CN4V6 in Pbam, #55 by ML-r²SCAN -> optical absorption per unit volume of a small spherical particle in water between 400 and 700 nm 16 μm²/μm³
CoLaNiPt in P4/nmm, #129 by ML-r²SCAN -> optical absorption per unit volume of a small spherical particle in water between 400 and 700 nm 14 μm²/μm³
Ca2Sn4Ta3Zn in P-4m2, #115 by ML-r²SCAN -> optical absorption per unit volume of a small spherical particle in water between 400 and 700 nm 15 μm²/μm³
Bi3Co4Ni2Y18 in Immm, #71 by ML-r²SCAN -> optical absorption per unit volume of a small spherical particle in water between 400 and 700 nm 16 μm²/μm³
Ga4In5Zn in P4/mmm, #123 by ML-r²SCAN -> optical absorption per unit volume of a small spherical particle in water between 400 and 700 nm 2.8 μm²/μm³
Au3Pd4Rh2 in C2/m, #12 by ML-r²SCAN -> optical absorption per unit volume of a small spherical particle in water between 400 and 700 nm 15 μm²/μm³
Te4Y5Zn in I4/m, #87 by ML-r²SCAN -> optical absorption per unit volume of a small spherical particle in water between 400 and 700 nm 19 μm²/μm³
Ca2Ti6CoSiPd2W9 in I4/mmm by ML-r²SCAN -> optical absorption per unit volume of a small spherical particle in water between 400 and 700 nm 12 μm²/μm³
Cr3GeC in Cmcm by ML-r²SCAN -> optical absorption per unit volume of a small spherical particle in water between 400 and 700 nm 14 μm²/μm³
Ni4RhZn3 in Cmmm, #65 by ML-r²SCAN -> optical absorption per unit volume of a small spherical particle in water between 400 and 700 nm 17 μm²/μm³
Al2Rh3Si in P63/mmc, #194 by ML-r²SCAN -> optical absorption per unit volume of a small spherical particle in water between 400 and 700 nm 17 μm²/μm³
Mg8MoPd8Ti7 in P4/nmm, #129 by ML-r²SCAN -> optical absorption per unit volume of a small spherical particle in water between 400 and 700 nm 17 μm²/μm³
As4Ca2HfSc in P2/m, #10 by ML-r2SCAN+rVV10 -> optical absorption per unit volume of a small spherical particle in water between 400 and 700 nm 18 μm²/μm³
CaRhSr in R-3m, #166 by ML-r2SCAN+rVV10 -> optical absorption per unit volume of a small spherical particle in water between 400 and 700 nm 27 μm²/μm³
Cu5Sc4Sr in P4/mmm, #123 by ML-r²SCAN -> optical absorption per unit volume of a small spherical particle in water between 400 and 700 nm 28 μm²/μm³
Ag4AlBa2Zn3 in C2/m, #12 by ML-r²SCAN -> optical absorption per unit volume of a small spherical particle in water between 400 and 700 nm 25 μm²/μm³
Ru8Ga2As in P4/mmm by ML-r²SCAN -> optical absorption per unit volume of a small spherical particle in water between 400 and 700 nm 9 μm²/μm³
AgIn4Pd3Sr2 in P-4m2, #115 by ML-r²SCAN -> optical absorption per unit volume of a small spherical particle in water between 400 and 700 nm 37 μm²/μm³
Al9Rh3Y5Zn6 in C2/m, #12 by ML-r²SCAN -> optical absorption per unit volume of a small spherical particle in water between 400 and 700 nm 17 μm²/μm³
cubic double perovskite IrO6Sr2Y by ML-r²SCAN -> optical absorption per unit volume of a small spherical particle in water between 400 and 700 nm 4.3 μm²/μm³
Hf5InRa6 in Immm, #71 by ML-r²SCAN -> optical absorption per unit volume of a small spherical particle in water between 400 and 700 nm 21 μm²/μm³
Ag6Nb6ScY in P21/m, #11 by ML-r²SCAN -> optical absorption per unit volume of a small spherical particle in water between 400 and 700 nm 15 μm²/μm³
AgNiZr in I4mm, #107 by ML-r²SCAN -> optical absorption per unit volume of a small spherical particle in water between 400 and 700 nm 10 μm²/μm³
FeIr6Mg9Zn24 in P4/nmm, #129 by ML-r²SCAN -> optical absorption per unit volume of a small spherical particle in water between 400 and 700 nm 15 μm²/μm³